## Au3Al on amorphous SiO2
ML-r²SCAN results
remark: a learned potential made the glass; this method failed a lab check
effective work function: 4.40 eV

## Sn3Ta on amorphous HfO2
ML-r²SCAN results
remark: a learned potential made the glass; this method failed a lab check
effective work function: 4.27 eV

## NiTc on a-ZrO2
ML-r²SCAN results
remark: a learned potential made the glass; this method failed a lab check
effective work function: 4.33 eV

## crystalline Ti3WN4 on a-HfO2
ML-r²SCAN results
remark: a learned potential made the glass; this method failed a lab check
effective work function: 3.70 eV

## LaZr on a-ZrO2
ML-r²SCAN results
remark: a learned potential made the glass; this method failed a lab check
effective work function: 3.59 eV

## Ir3Sb on amorphous Al2O3 with 2 O/nm² between them
ML-r²SCAN results
remark: a learned potential made the glass; this method failed a lab check
effective work function: 5.20 eV

## Gd3Co on a-SiO2
ML-r²SCAN results
remark: a learned potential made the glass; this method failed a lab check
effective work function: 3.18 eV

## crystalline Nb3ZrC4 on a-Al2O3, interfacial oxygen 7 nm⁻²
ML-r²SCAN results
remark: a learned potential made the glass; this method failed a lab check
effective work function: 4.45 eV

## crystalline W3Tc on a-Al2O3
ML-r²SCAN results
remark: a learned potential made the glass; this method failed a lab check
effective work function: 4.49 eV

## Co3La on amorphous ZrO2
ML-r²SCAN results
remark: a learned potential made the glass; this method failed a lab check
effective work function: 3.59 eV

## crystalline Hf3NbC4 on a-HfSiO4
ML-r²SCAN results
remark: a learned potential made the glass; this method failed a lab check
effective work function: 4.42 eV

## Hf3Ca on a-ZrO2, interfacial oxygen 2 nm⁻²
ML-r²SCAN results
remark: a learned potential made the glass; this method failed a lab check
effective work function: 3.53 eV

## largely disordered NbPt on a-ZrO2, interfacial oxygen 7 nm⁻²
ML-r²SCAN results
remark: a learned potential made the glass; this method failed a lab check
effective work function: 4.37 eV

## AuZr on amorphous Al2O3 with 4.5 O/nm² between them
ML-r²SCAN results
remark: a learned potential made the glass; this method failed a lab check
effective work function: 4.06 eV

## Ti3Lu on a-ZrO2
ML-r²SCAN results
remark: a learned potential made the glass; this method failed a lab check
effective work function: 3.62 eV

## Al3Be on a-ZrO2, interfacial oxygen 4.5 nm⁻²
ML-r²SCAN results
remark: a learned potential made the glass; this method failed a lab check
effective work function: 3.59 eV

## Pb on a-HfSiO4
ML-r²SCAN results
remark: a learned potential made the glass; this method failed a lab check
effective work function: 4.23 eV

## Ni3Mo on a-ZrO2, interfacial oxygen 2 nm⁻²
ML-r²SCAN results
remark: a learned potential made the glass; this method failed a lab check
effective work function: 4.47 eV

## Os3Nb on a-ZrO2
ML-r²SCAN results
remark: a learned potential made the glass; this method failed a lab check
effective work function: 4.30 eV

## TlSc on amorphous HfSiO4
ML-r²SCAN results
remark: a learned potential made the glass; this method failed a lab check
effective work function: 3.72 eV

## Mn3Pt on a-ZrO2
ML-r²SCAN results
remark: a learned potential made the glass; this method failed a lab check
effective work function: 4.40 eV

## InTi on a-Al2O3, interfacial oxygen 4.5 nm⁻²
ML-r²SCAN results
remark: a learned potential made the glass; this method failed a lab check
effective work function: 4.18 eV

## crystalline MoC on a-SiO2
ML-r²SCAN results
remark: a learned potential made the glass; this method failed a lab check
effective work function: 4.18 eV

## CdV on a-Al2O3
ML-r²SCAN results
remark: a learned potential made the glass; this method failed a lab check
effective work function: 3.87 eV